Machine-learning estimates, not calculations

S on O's site next to interstitial C in monoclinic HfO2 (P21/c) was studied in surrogate HSE06, where its binding energy E_b for neutral pair from neutral constituents (positive = bound) equals 0.96 eV.
Within ML-estimated HSE06, tungsten substituting for copper complexed with the oxygen self-interstitial (W_Cu–O_i) in cuprite copper(I) oxide (remark: shallow levels aren't counted) is found to have a (+1/0) CTL below the CBM of 1.5 eV.
Within ML-estimated HSE06, boron substituting for calcium complexed with nickel substituting for calcium (B_Ca–Ni_Ca) in calcium fluoride (CaF2) (Fm-3m) is found to have a binding energy E_b for B_Ca⁺¹ + Ni_Ca⁰ ⇌ (B_Ca–Ni_Ca)⁺¹ (positive = bound) of 0.6 eV.
Within ML-predicted HSE06, magnesium substituting for carbon complexed with titanium substituting for silicon (Mg_C–Ti_Si) in 4H-silicon carbide (P6_3mc) is found to have a binding energy E_b for Mg_C⁰ + Ti_Si⁰ ⇌ (Mg_C–Ti_Si)⁰ (positive = bound) of 1.16 eV.
Interstitial Cr next to interstitial N in diamond cubic Si (Fd-3m) was studied in ML-HSE06, where its binding energy E_b for Cr_i⁺¹ + N_i⁻¹ ⇌ (Cr_i–N_i)⁰ (positive = bound) equals 1.89 eV.
Beryllium substituting for germanium complexed with iron substituting for germanium (Be_Ge–Fe_Ge) in rutile germania (P4_2/mnm) was studied in estimated HSE06, where its binding energy E_b for Be_Ge⁻² + Fe_Ge⁻¹ ⇌ (Be_Ge–Fe_Ge)⁻³ (positive = bound) equals -0.71 eV.
Within ML-predicted r²SCAN, C migration by the interstitial mechanism in SnO2 (P42/mnm) (rutile, charge +2) is found to have a migration barrier of 1.32 eV.
Oxygen substituting for silicon complexed with tin substituting for germanium (O_Si–Sn_Ge) in zinc-blende SiGe (F-43m) (ordered alloy) was studied in surrogate HSE06 (remark: shallow levels aren't counted), where its (−1/−2) CTL above the VBM equals 1.07 eV.